Estimated by a model fitted to DFT

hexagonal AuSn(0001)/B1 KF(100) interface; ML-estimated r2SCAN+rVV10 (remark: this method failed a lab check: work of separation); work of separation: 0.25 J/m²
hexagonal HfB2(10-11)/tetragonal PbTiO3(100) interface; ML-estimated r2SCAN+rVV10 (remark: this method failed a lab check: work of separation); work of separation: 2.04 J/m²
trigonal HfTe2(0001)/hexagonal SrPd5(0001) interface; ML-estimated r2SCAN+rVV10; work of separation: 1.44 J/m²
hexagonal CrSi2(10-10)/cubic ScPdSb(110) interface; ML-estimated r2SCAN+rVV10; work of separation: 2.97 J/m²
tetragonal Co2B(101)/orthorhombic MgSiN2(100) interface; ML-estimated r2SCAN+rVV10 (remark: this method failed a lab check: work of separation); work of separation: 2.46 J/m²
cubic MgAu(110)/CuAu-type NbIr(110) interface; ML-estimated r2SCAN+rVV10; work of separation: 3.02 J/m²
α-SeO2(100)/rhombohedral NaNO3(10-14) interface; ML-estimated r2SCAN+rVV10; work of separation: 0.3 J/m²
tetragonal CuGaTe2(110)/cubic KCl(100) interface; ML-estimated r2SCAN+rVV10; work of separation: 0.2 J/m²
P42/mnm IrO2(101) on Fm-3m YSb(100); ML-estimated r2SCAN+rVV10; work of separation: 2.46 J/m²
Pm-3m TaIr3(111) on P-3m1 TiSe2(0001); ML-estimated r2SCAN+rVV10; work of separation: 1.52 J/m²
I4/m Hf5Te4(100) on Fm-3m Pt(100); ML-estimated r2SCAN+rVV10; work of separation: 3.32 J/m²
α-Tl(0001)/tetragonal TiAl(101) interface; ML-estimated r2SCAN+rVV10; work of separation: 1.67 J/m²
Cu(001)/Ti5Si3(10−10); ML-estimated r2SCAN+rVV10 (remark: this method has passed no lab check, and failed one on pairs that react); work of separation: 3.77 J/m²
Pm-3m Sr3SnO(100) on I-4 ZnGa2Te4(001); ML-estimated r2SCAN+rVV10 (remark: this method failed a lab check: work of separation); work of separation: 1.61 J/m²
Fd-3m HfMo2(100) on Fd-3m YRh2(100); ML-estimated r2SCAN+rVV10; work of separation: 5.75 J/m²
cubic antiperovskite K3OI(100)/rhombohedral MnTiO3(10-14) interface; ML-estimated r2SCAN+rVV10; work of separation: 1.16 J/m²